Estimates, from a fitted model

compound | ML-estimated forbidden gap [eV]
Bi1.6Sb0.4Te1.7Se1.3 is 0.21
Sr0.95Eu0.05Al4O7 is 6.03
Cd0.9Ga0.1O is 2.65
K2Te3O8 is 2.93
ErTl0.98Rb0.02S2 is 2.03
Sr3Mn2SiI8O27 is 3.26
La3BiO3 is 0.74
SrLu2Se4 (space group Pnma, No. 62) is 2.34
NaPrS2 is 3.33
Be0.12Ca2.88SnH2 is 0.95
Sr0.2Pb0.8Se is 0.69
Sr4SbAsO is 1.41
Mg0.4Mn0.6SiN2 (space group Pna21) is 3.68
Sn0.8Ca0.2Se is 0.76
ordered InSb0.25As0.75 is 0.20
Ge0.1Pb0.9Se0.96S0.04 is 0.26
BaZn1.92Mg0.08As2 is 0.39
Zn0.24Mg0.76Te is 2.98
Zn0.1Be0.9O (space group P63mc) is 8.62
Lu0.33Sb1.67Te3 is 0.34
Ce2B5H7Hg4O14 is 3.16
La6SiW2Br6O14 is 3.43
Na0.3Cs0.7KTeH4O6 is 4.18
Sr1.63La0.37FeSbO6 is 2.17
Na2Cd3Te4O12 is 3.94
Cs2SnI5.51Cl0.49 is 1.28
Rb3InBi6I3Br21 is 2.34
Cs4In3Ta3C4O20 is 3.98
SrTa4H2O12 is 3.89
Lu(GaS2)3 is 2.95
In0.75Tb0.25Bi2S4Cl is 1.43
Cs3.2K0.8HgSe4HO0.5 is 1.71